ML estimates for real and hypothetical materials:

When Pnnm Bi2O2S(110) on P4/nmm SnO(001) is calculated with ML-r2SCAN+rVV10 with HSE06 band edges, the valence band lineup (Bi₂O₂S measured from SnO) is -0.80 eV.
We ran ML-r2SCAN+rVV10 with HSE06 band edges on the Al₂O₃(100) (C2/m)/ZnCN₂(110) (I4̄2d) heterointerface and found that its valence band lineup (Al₂O₃ measured from ZnCN₂) is -0.73 eV.
We ran ML-r2SCAN+rVV10 with HSE06 band edges on the SrCl₂(110) (Fm3̄m)/HfS₃(001) (P2₁/m) heterointerface and found that its valence band lineup (SrCl₂ measured from HfS₃) is -0.61 eV.
We ran ML-r2SCAN+rVV10 with HSE06 band edges on the KCl(110) (Fm3̄m)/CsCl(110) (Pm3̄m) heterointerface and found that its valence band lineup (KCl measured from CsCl) is -0.30 eV.
We ran ML-r2SCAN+rVV10 with HSE06 band edges on the GeS(100) (Pnma)/KF(100) (Fm3̄m) heterointerface and found that its valence band lineup (GeS measured from KF) is 3.20 eV.
We ran ML-r2SCAN+rVV10 with HSE06 band edges on the CdSnAs₂(100) (I4̄2d)/MoS₂(0001) (R3m) heterointerface and found that its valence band lineup (CdSnAs₂ measured from MoS₂) is 0.69 eV.
When the K₂SO₄(100) (Pnma)/GdScO₃(110) (Pnma) heterointerface is calculated with ML-r2SCAN+rVV10 with HSE06 band edges (remark: 4f levels left out), the valence band lineup (K₂SO₄ measured from GdScO₃) is -1.91 eV.
When the CdSnAs₂(100) (I4̄2d)/ZnSe(110) (F4̄3m) heterointerface is calculated with ML-r2SCAN+rVV10 with HSE06 band edges, the valence band lineup (CdSnAs₂ measured from ZnSe) is 0.96 eV.
We ran ML-r2SCAN+rVV10 with HSE06 band edges on the ZrSe₂(0001) (P3̄m1)/Lu₂O₃(110) (Ia3̄) heterointerface and found that its valence band lineup (ZrSe₂ measured from Lu₂O₃) is 0.62 eV.
We ran ML-r2SCAN+rVV10 with HSE06 band edges on the SiO₂(011̄1) (P3₂21)/SrO(100) (Fm3̄m) heterointerface and found that its valence band lineup (SiO₂ measured from SrO) is -1.95 eV.
When C2/c Ta2O5(100) on P4/nmm WO3(001) is calculated with ML-r2SCAN+rVV10 with HSE06 band edges, the valence band lineup (Ta₂O₅ measured from WO₃) is 0.49 eV.
When the TeO₂(110) (P4₁2₁2)/KN₃(001) (I4/mcm) heterointerface is calculated with ML-r2SCAN+rVV10 with HSE06 band edges, the valence band lineup (TeO₂ measured from KN₃) is -0.04 eV.
We ran ML-r2SCAN+rVV10 with HSE06 band edges on P41212 SiO2(100) on I41/amd YVO4(100) and found that its valence band lineup (SiO₂ measured from YVO₄) is -0.24 eV.
When the BaSiN₂(010) (Cmce)/BaO(100) (Fm3̄m) heterointerface is calculated with ML-r2SCAN+rVV10 with HSE06 band edges, the valence band lineup (BaSiN₂ measured from BaO) is 1.15 eV.
We ran ML-r2SCAN+rVV10 with HSE06 band edges on the InSe(0001) (R3m)/Ba₃P₄(100) (Fdd2) heterointerface and found that its valence band lineup (InSe measured from Ba₃P₄) is -0.60 eV.
We ran ML-r2SCAN+rVV10 with HSE06 band edges on P-42m AgIn5Se8(001) on F-43m GaAs(100) and found that its valence band lineup (AgIn₅Se₈ measured from GaAs) is -1.59 eV.
We ran ML-r2SCAN+rVV10 with HSE06 band edges on the CuI(100) (F4̄3m)/AgAlS₂(101) (I4̄2d) heterointerface and found that its valence band lineup (CuI measured from AgAlS₂) is 1.21 eV.
When the Rb₂ZnCl₄(001) (Pnma)/La₂Zr₂O₇(110) (Fd3̄m) heterointerface is calculated with ML-r2SCAN+rVV10 with HSE06 band edges, the valence band lineup (Rb₂ZnCl₄ measured from La₂Zr₂O₇) is -0.93 eV.
When the SrF₂(110) (Fm3̄m)/KPrS₂(101̄4) (R3̄m) heterointerface, fit 2 is calculated with ML-r2SCAN+rVV10 with HSE06 band edges (remark: 4f levels left out), the valence band lineup (SrF₂ measured from KPrS₂) is -4.57 eV.
We ran ML-r2SCAN+rVV10 with HSE06 band edges on the ZnSe(110) (F4̄3m)/GeSe(100) (Pnma) heterointerface and found that its valence band lineup (ZnSe measured from GeSe) is -1.09 eV.
When the BiCuS₂(100) (Pnma)/TlF(100) (Pbcm) heterointerface is calculated with ML-r2SCAN+rVV10 with HSE06 band edges, the valence band lineup (BiCuS₂ measured from TlF) is 1.51 eV.
We ran ML-r2SCAN+rVV10 with HSE06 band edges on the YAlO₃(100) (Pnma)/CaWO₄(001) (I4₁/a) heterointerface and found that its valence band lineup (YAlO₃ measured from CaWO₄) is 0.75 eV.
We ran ML-r2SCAN+rVV10 with HSE06 band edges on Fm-3m MgS(100) on R-3m LiRhO2(10-14) and found that its valence band lineup (MgS measured from LiRhO₂) is -0.40 eV.
We ran ML-r2SCAN+rVV10 with HSE06 band edges on Immm Na2PtO2(011) on Fd-3m Ge(110) and found that its valence band lineup (Na₂PtO₂ measured from Ge) is -0.93 eV.
When the PbBr₂(001) (Pnma)/PbS(111) (Fm3̄m) heterointerface is calculated with ML-r2SCAN+rVV10 with HSE06 band edges, the valence band lineup (PbBr₂ measured from PbS) is -2.38 eV.
When P63mc InN(0001)A on Fddd Sc2Se3(001) is calculated with ML-r2SCAN+rVV10 with HSE06 band edges, the valence band lineup (InN measured from Sc₂Se₃) is -0.69 eV.
When P4/nmm NaMgAs(101) on Fm-3m Na2Te(110), fit 3 is calculated with ML-r2SCAN+rVV10 with HSE06 band edges, the valence band lineup (NaMgAs measured from Na₂Te) is 1.04 eV.
When the KBiS₂(112̄0) (R3̄m)/In₂S₃(001) (I4₁/amd) heterointerface is calculated with ML-r2SCAN+rVV10 with HSE06 band edges, the valence band lineup (KBiS₂ measured from In₂S₃) is 0.36 eV.
When the CdS(112̄0) (P6₃mc)/RuSb₂(110) (Pnnm) heterointerface, fit 2 is calculated with ML-r2SCAN+rVV10 with HSE06 band edges, the valence band lineup (CdS measured from RuSb₂) is -1.17 eV.
We ran ML-r2SCAN+rVV10 with HSE06 band edges on R3c BiFeO3(11-20) on P63/mmc MoTe2(0001) and found that its valence band lineup (BiFeO₃ measured from MoTe₂) is -1.72 eV.
We ran ML-r2SCAN+rVV10 with HSE06 band edges on the LaOBr(001) (P4/nmm)/PbTe(100) (Fm3̄m) heterointerface and found that its valence band lineup (LaOBr measured from PbTe) is -3.13 eV.
When the SrSiO₃(101̄) (C2/c)/LuVO₄(110) (I4₁/amd) heterointerface, fit 2 is calculated with ML-r2SCAN+rVV10 with HSE06 band edges, the valence band lineup (SrSiO₃ measured from LuVO₄) is -0.07 eV.